# Neural-network predictions for materials that may not exist (not first-principles results)

When P63/mmc AuSn(10-11) on P63/mmc WSe2(0001) is calculated with ML-r2SCAN+rVV10 with HSE06 band edges (remark: this method failed a lab check), the n-type barrier height is 0.62 eV.
When Mg2PtO4 (Cmmm, orthorhombic) (at a temperature of 300 K) is calculated with ML-DFT (r2SCAN), the phonon thermal conductivity of the isotopically pure crystal is 19.7 W/m-K.
We ran ML-DFT (r2SCAN) on CoMnO2 (R-3m, rhombohedral) and found that its me* is 0.77 m0.
We ran ML-DFT (r2SCAN) on the (001) surface of Pd3Cu21Ag2Pt10 (C2/m) and found that its vacuum work function is 4.89 eV.
When crystalline W3AlC4 deposited on HfSiO4 is calculated with ML-DFT (r2SCAN) (remark: a learned potential made the glass), the unrelaxed work of separation is 1.13 J/m2.
We ran ML-r2SCAN+rVV10 with HSE06 band edges on Sr on Ag's site in AgBi2Se3Cl (P21/m) (remark: further charges may be stable) and found that its (1+/0) donor level above the valence band is 1.10 eV.
We ran ML-DFT (r2SCAN) on W and V on each other's sites in TaVW2 (F-43m) (charge: 0) and found that its formation energy of a close antisite pair is -0.06 eV.
When amorphous Ge61Te21Se18 is calculated with ML-r2SCAN with HSE06's shift (remark: a learned potential made the glass; this method failed a lab check), the predicted Tauc band gap is 0.41 eV.
We ran ML-r2SCAN+rVV10 on the (210) surface plane of CaSe (Fm-3m, cubic) (from the bulk band edges) and found that its ionisation energy is 5.01 eV.
When amorphous As oxynitride with 37% N is calculated with ML-DFT (r2SCAN) (remark: a learned potential made the glass), the energy of formation per atom is -1.17 eV/atom.
When Ca8La7NdIr6Pd42 (I-4) is calculated with ML-hybrid DFT (HSE06) (remark: 4f levels left out), the predicted bandgap energy is 0.00 eV.
We ran ML-DFT (r2SCAN) on Y3AlCoSn3 (Cmcm) and found that its incompressibility is 76 GPa.
When Cl on O's site in GeW2O8 (P-31c) (in the growth that favours it most) is calculated with ML-r2SCAN+rVV10 with HSE06 band edges (remark: further charges may be stable), the midgap formation energy is 0.62 eV.
We ran ML-r2SCAN with HSE06 band edges on a F_O center in La4Al2O9 (P21/c, monoclinic) (growth conditions giving the lowest defect formation energy) (remark: further charges may be stable) and found that its midgap formation energy is -1.19 eV.
When the (0001) surface of Ba3CuO4 (R-3c) (from the bulk band edges) is calculated with ML-hybrid DFT (HSE06), the ionisation energy is 3.59 eV.
We ran ML-DFT (r2SCAN) on a-Al–Mg–Ti–O (25.1 at.% Al, 14.9 at.% Mg, 2.5 at.% Ti and 57.5 at.% O) (remark: a learned potential made the glass) and found that its predicted bandgap with tail states is 3.43 eV.